Estimated by a model fitted to DFT

## rutile TiO2 (P42/mnm), P_O substitution next to an extra, interstitial Ni atom
ML-predicted HSE06 results
remark: shallow levels aren't counted
ε(+2/0) − E_V: 2.01 eV

## α-quartz SiO2, Be at a Si site paired with a Ge_Si substitution
ML-estimated HSE06 results
pair binding energy at total charge -1: 0.15 eV

## monoclinic HfO2, F on O's site next to interstitial Li
ML-estimated HSE06 results
pair binding energy at total charge -2: 0.57 eV

## diamond, complex of a beryllium atom at an interstitial site and a copper interstitial
ML-estimated HSE06 results
remark: shallow levels aren't counted
transition level above valence band (0/-1): 4.9 eV

## θ-Al2O3 (C2/m), F_O-Se_O pair
ML-HSE06 results
stabilization energy of the pair in F_O(+1) + Se_O(+1) → F_O–Se_O(+2): -0.24 eV

## zincite (ZnO), Nb at a site normally held by Zn paired with In substituting for Zn at nearest-neighbour distance
ML-estimated HSE06 results
remark: shallow levels aren't counted
+4/+3 ionization level above the VBM: 1.1 eV

## HfZrO4 (Pc), extra Na atom between lattice sites adjacent to a single Te atom replacing O, an ordered alloy
ML-HSE06 results
binding energy for Te_O(+2) + Na_i(+1) → Te_O–Na_i(+3): 0.04 eV

## zinc-blende SiGe (F-43m), Sn on the Ge sublattice with the Se_Ge substitutional defect as its nearest neighbour, an ordered alloy
surrogate HSE06 results
energy gain upon Se_Ge(0) + Sn_Ge(0) → Se_Ge–Sn_Ge(0): 0.14 eV

## monoclinic ZrO2 (P21/c), W on the Zr sublattice adjacent to substitutional Y on the Zr site
surrogate HSE06 results
binding energy for W_Zr(+1) + Y_Zr(-1) → W_Zr–Y_Zr(0): 0.34 eV

## diamond-cubic Ge (Fd-3m), nearest-neighbor pair of an extra, interstitial Mn atom and Mo on the Ge site
surrogate HSE06 results
binding energy with pair and constituents neutral: 0.81 eV

## 4H-SiC, B_C substitution next to a Sc_C substitution
surrogate HSE06 results
remark: shallow levels aren't counted
0/-1 level below the conduction band minimum: 1.42 eV

## zinc-blende GaSb, complex of an extra, interstitial N atom and a Na_i interstitial
ML-estimated HSE06 results
pair binding energy for a Fermi level at mid-gap: 0.65 eV

## ZB InP, Be on the In sublattice with the Fe-on-In substitution as its nearest neighbour
ML-HSE06 results
binding energy (attraction positive) for Be_In(-1) + Fe_In(0) → Be_In–Fe_In(-1): 0.01 eV

## Ga2O3, Pt on interstitial sites, q = +1, β-phase
estimated HSE06 results
migration barrier: 0.62 eV

## rutile SnO2 (P42/mnm), complex of calcium in place of one tin atom and germanium replacing a tin atom
ML-predicted HSE06 results
energy lowering upon pairing, Ca_Sn(-2) + Ge_Sn(0) → Ca_Sn–Ge_Sn(-2): 0.18 eV

## ZrSiO4 (I41/amd), Al on Si's site next to Se on O's site
ML-HSE06 results
remark: shallow levels aren't counted
location of ε(+3/+2) above the valence band edge: 0.68 eV

## zinc-blende GaAs (F-43m), interstitial Cl next to interstitial Li
estimated HSE06 results
remark: shallow levels aren't counted
distance of the +2/0 level below the conduction band: 0.94 eV

## Y2O3 (Ia-3), -2 state of the Hf_Y-V_Y pair, bixbyite
ML-r2SCAN results
hopping barrier for long-range diffusion: 2.88 eV

## TaN (P-6m2), P_Ta + V_Ta complex, WC-type
surrogate r2SCAN results
migration barrier: 3.77 eV

## zinc-blende ZnTe, interstitial As atom, q = +1
ML-estimated r2SCAN results
energy barrier for diffusion (excluding formation): 0.47 eV

## diamond cubic Si (Fd-3m), one Ag atom in place of a host Si atom directly beside substitutional Sn on the Si site
ML-HSE06 results
remark: shallow levels aren't counted
ε(0/-1) above the valence band maximum: 0.77 eV

## rhombohedral LaAlO3, complex of interstitial Na and Sr substituting for La at nearest-neighbour separation
ML-HSE06 results
association energy for Sr_La(0) + Na_i(+1) → Sr_La–Na_i(+1): 0.13 eV

## 2H-AlN, nearest-neighbor pair of W replacing an Al atom and As substituting for N
estimated HSE06 results
binding energy at E_F = the conduction band's bottom: 1.23 eV

## wurtzite GaN, 1NN complex of a single Hf atom replacing Ga with Li at a site normally held by Ga
ML-predicted HSE06 results
charge-conserving binding energy for Hf_Ga(+1) + Li_Ga(0) → Hf_Ga–Li_Ga(+1): 0.29 eV

## Sc2O3, +3 state of O-site As with an adjacent O vacancy, bixbyite
estimated HSE06 results
diffusion barrier: 2.07 eV

## HfSiO4, mobile interstitial Ar [0], zircon-type
estimated r2SCAN results
kinetic barrier to long-range diffusion: 0.15 eV

## Cu2O (Pn-3m), +1 state of Mo atom at an interstitial site, cuprite
ML-estimated r2SCAN results
energy barrier for diffusion (excluding formation): 0.73 eV

## hexagonal La2O3 (P-3m1), single F atom replacing O paired with the N_i defect at nearest-neighbour distance
surrogate HSE06 results
remark: shallow levels aren't counted
E(+3/+2) − E_VBM: 1.82 eV

## bixbyite In2O3, nearest-neighbor pair of a La_In substitution and Cu in place of one In atom
surrogate HSE06 results
binding energy for all-neutral constituents: 0.4 eV

## CdTe, interstitial Ta atom carrying total charge +5, zinc-blende
ML-predicted r2SCAN results
energy barrier for diffusion (excluding formation): 1.65 eV

## zinc-blende ZnS, complex of a K_Zn substitution and O in place of one S atom
ML-estimated HSE06 results
binding energy (positive if they attract) (Fermi level at the valence band's top): 1.34 eV

## β-Si3N4, nearest-neighbor pair of lithium in place of one silicon atom and a Ga_N substitution
estimated HSE06 results
remark: shallow levels aren't counted
transition level for +3/+2 relative to the VBM: 0.85 eV